Surrogate-model predictions

compound; symmetry; system; method; remark; result
hexagonal La2O3; -; chlorine–vacancy complex (Cl_i–V_La); ML-HSE06; shallow levels aren't counted; transition level above valence band (0/-2) 1.67 eV
4H-SiC; P63mc; Si on C's site next to interstitial Li; surrogate HSE06; -; binding energy (positive if they attract) (Si_C(0) + Li_i(-1) → Si_C–Li_i(-1)) 0.52 eV
monoclinic HfO2; -; iron–tellurium complex (Fe_i–Te_O); ML-predicted HSE06; shallow levels aren't counted; transition level above valence band (0/-1) 5.27 eV
α-quartz SiO2; -; potassium–silicon complex (K_i–Si_O); ML-estimated HSE06; -; binding energy (positive if they attract) (between neutral defects) 4.17 eV